Surrogate-model predictions

With ML-DFT-HSE06, we obtain for the complex formed by a N-on-As substitution and an Al monovacancy in AlAs (remark: shallow levels aren't counted) a (0/−) level relative to the valence band maximum of 0.46 eV. Calculations on the complex formed by a Bi-on-C substitution and a F-on-C substitution in 4H-SiC with ML-predicted DFT-HSE06 yield a binding energy Eb ((Bi_C-F_C)[−] formed from Bi_C[−] + F_C[0], isolated defects minus complex) of 2.03 eV. Calculations on the complex formed by a Se-on-Si substitution and the C interstitial in zinc-blende Si0.5Ge0.5 (F-43m) (an ordered alloy) with ML-predicted DFT-HSE06 yield a binding energy Eb ((Se_Si-C_i)[2+] formed from Se_Si[2+] + C_i[0], isolated defects minus complex) of 0.5 eV. With surrogate DFT-HSE06, we obtain for Al on Si's site next to As on Si's site in HfSiO4 (I41/amd) (remark: shallow levels aren't counted) a (0/2−) level relative to the valence band maximum of 4.89 eV.